Machine-learning estimates, not calculations

{"compound": "RuAl(110) on an O-terminated PtCoO2(01−11) substrate", "method": "ML-estimated r2SCAN+rVV10", "remark": "this method has passed no lab check, and failed one on pairs that react", "work of separation [J/m²]": 2.93}
{"compound": "KPrTe2(0001) [R-3m] covered by NiAl(110) [Pm-3m]", "method": "ML-estimated r2SCAN+rVV10", "remark": "this method failed a lab check: work of separation", "work of separation [J/m²]": 0.4}